Hg0.4375Cd0.5625S/In0.4375Al0.5625Sb on In0.375Al0.625As(001) / ML-HSE06+SOC (remark: this method failed a lab check) / electron barrier from the first layer into the second layer 1.13 eV
AlP0.75Sb0.25–Ge heterointerface, pseudomorphic on MgS0.3125Se0.6875(001) / ML-HSE06+SOC (remark: this method failed a lab check) / electron barrier from the first layer into the second layer 0.05 eV
In0.5Al0.1875Ga0.3125As–In0.3125Al0.5625Ga0.125P0.625Sb0.375 heterointerface, pseudomorphic on InAs(001) / ML-HSE06+SOC (remark: this method failed a lab check) / electron barrier from the first layer into the second layer 0.66 eV
Al0.8125Ga0.1875N–In0.1875Ga0.8125N heterointerface, pseudomorphic on GaN(10−10) / ML-HSE06+SOC (remark: this method failed a lab check) / electron barrier from the first layer into the second layer -1.30 eV
Al0.25Ga0.75As/Hg0.375Cd0.625S0.875Te0.125 on InP(001) / ML-HSE06+SOC (remark: this method failed a lab check) / electron barrier from the first layer into the second layer -0.77 eV
ZnSe–Ge0.875Sn0.125 heterointerface, pseudomorphic on GaAs(110) / ML-HSE06+SOC (remark: this method failed a lab check) / electron barrier from the first layer into the second layer -0.26 eV
In0.25Al0.6875Ga0.0625P/In0.25Al0.75As0.3125P0.6875 on InP(001) / ML-HSE06+SOC (remark: this method failed a lab check) / electron barrier from the first layer into the second layer 0.08 eV
In0.125Ga0.875Sb/In0.5Ga0.5P0.3125Sb0.6875 on In0.25Ga0.75Sb(001) / ML-HSE06+SOC (remark: this method failed a lab check) / electron barrier from the first layer into the second layer -0.17 eV
In0.4375Al0.5625As–In0.25Ga0.75As heterointerface, pseudomorphic on InP(001) / ML-HSE06+SOC (remark: this method failed a lab check) / electron barrier from the first layer into the second layer -0.54 eV
GaAs–Zn0.4375Cd0.3125Mg0.25S0.375Se0.625 heterointerface, pseudomorphic on In0.25Ga0.75As(001) / ML-HSE06+SOC (remark: this method failed a lab check) / electron barrier from the first layer into the second layer 0.07 eV
Al0.75Ga0.25P–In0.3125Ga0.6875As0.9375P0.0625 heterointerface, pseudomorphic on ZnSe(001) / ML-HSE06+SOC (remark: this method failed a lab check) / electron barrier from the first layer into the second layer -0.07 eV
Hg0.125Cd0.875S/In0.4375Ga0.5625As0.5P0.5 on InP(001) / ML-HSE06+SOC (remark: this method failed a lab check) / electron barrier from the first layer into the second layer 0.31 eV
GaSb–InAs0.25P0.4375Sb0.3125 heterointerface, pseudomorphic on In0.77Ga0.23As(001) / ML-HSE06+SOC (remark: this method failed a lab check) / electron barrier from the first layer into the second layer -0.71 eV
Hg0.375Mg0.625Se0.0625Te0.9375–Cd0.25Mg0.75Te heterointerface, pseudomorphic on Hg0.625Mg0.375Te(001) / ML-HSE06+SOC (remark: this method failed a lab check) / electron barrier from the first layer into the second layer 0.76 eV
CdS–Al0.75Ga0.25As0.25P0.75 heterointerface, pseudomorphic on InP(001) / ML-HSE06+SOC (remark: this method failed a lab check) / electron barrier from the first layer into the second layer 0.47 eV
Al0.875Ga0.125As–AlAs0.6875P0.3125 heterointerface, pseudomorphic on GaP(001) / ML-HSE06+SOC (remark: this method failed a lab check) / electron barrier from the first layer into the second layer -0.12 eV
In0.5Ga0.5As0.625Sb0.375–In0.0625Al0.9375As heterointerface, pseudomorphic on GaSb(001) / ML-HSE06+SOC (remark: this method failed a lab check) / electron barrier from the first layer into the second layer 0.56 eV
InSb–CdS0.75Te0.25 heterointerface, pseudomorphic on InP(001) / ML-HSE06+SOC (remark: this method failed a lab check) / electron barrier from the first layer into the second layer -0.27 eV
GaAs–In0.5Al0.5As heterointerface, pseudomorphic on AlSb(001) / ML-HSE06+SOC (remark: this method failed a lab check) / electron barrier from the first layer into the second layer 0.47 eV
Ge0.96875Sn0.03125/GaAs on GaAs0.5P0.5(001) / ML-HSE06+SOC (remark: this method failed a lab check) / electron barrier from the first layer into the second layer 0.10 eV
GaAs0.25Sb0.75–In0.75Al0.125Ga0.125As0.0625P0.9375 heterointerface, pseudomorphic on GaAs(001) / ML-HSE06+SOC (remark: this method failed a lab check) / electron barrier from the first layer into the second layer -0.13 eV
In0.4375Al0.5625As–AlAs heterointerface, pseudomorphic on In0.375Al0.625As(001) / ML-HSE06+SOC (remark: this method failed a lab check) / electron barrier from the first layer into the second layer -0.03 eV
InAs/InAs0.1875P0.625Sb0.1875 on In0.5Ga0.5P0.5Sb0.5(001) / ML-HSE06+SOC (remark: this method failed a lab check) / electron barrier from the first layer into the second layer 0.32 eV
Al0.25Ga0.75As0.5625Sb0.4375–CdS0.4375Se0.5625 heterointerface, pseudomorphic on InP(110) / ML-HSE06+SOC (remark: this method failed a lab check) / electron barrier from the first layer into the second layer -0.67 eV
Zn0.25Mg0.75Se–Al0.625Ga0.375As heterointerface, pseudomorphic on In0.25Al0.75As(001) / ML-HSE06+SOC (remark: this method failed a lab check) / electron barrier from the first layer into the second layer 0.08 eV
GaAs0.75Sb0.25–GaAs0.625P0.3125Sb0.0625 heterointerface, pseudomorphic on GaAs(001) / ML-HSE06+SOC (remark: this method failed a lab check) / electron barrier from the first layer into the second layer 0.11 eV
ZnS0.3125Se0.1875Te0.5–Ge heterointerface, pseudomorphic on GaAs(001) / ML-HSE06+SOC (remark: this method failed a lab check) / electron barrier from the first layer into the second layer -0.35 eV
In0.9375Ga0.0625As0.375P0.625/In0.875Ga0.125As0.6875P0.3125 on InP(001) / ML-HSE06+SOC (remark: this method failed a lab check) / electron barrier from the first layer into the second layer -0.14 eV
In0.375Ga0.625As–In0.125Ga0.875Sb heterointerface, pseudomorphic on AlSb(110) / ML-HSE06+SOC (remark: this method failed a lab check) / electron barrier from the first layer into the second layer 0.96 eV
Si0.375Ge0.625–Si0.03125Ge0.84375Sn0.125 heterointerface, pseudomorphic on GaAs(001) / ML-HSE06+SOC (remark: this method failed a lab check) / electron barrier from the first layer into the second layer 0.08 eV
In0.5Al0.1875Ga0.3125As/Cd0.6875Mg0.3125S0.75Te0.25 on InP(001) / ML-HSE06+SOC (remark: this method failed a lab check) / electron barrier from the first layer into the second layer 0.16 eV
In0.3125Al0.6875P–In0.25Ga0.75P heterointerface, pseudomorphic on Al0.25Ga0.75As(001) / ML-HSE06+SOC (remark: this method failed a lab check) / electron barrier from the first layer into the second layer 0.24 eV